Machine-learning estimates, not calculations

- α-quartz SiO2, Ge-Sc pair (Ge_Si–Sc_Si): ML-predicted hybrid DFT (HSE06) binding energy (positive if they attract) (Ge_Si(0) + Sc_Si(-1) → Ge_Si–Sc_Si(-1)) -0.02 eV
- alpha-Al2O3, Sb-K pair (Sb_Al–K_i): ML-predicted hybrid DFT (HSE06) binding energy (positive if they attract) (Sb_Al(-2) + K_i(-1) → Sb_Al–K_i(-3)) 1.46 eV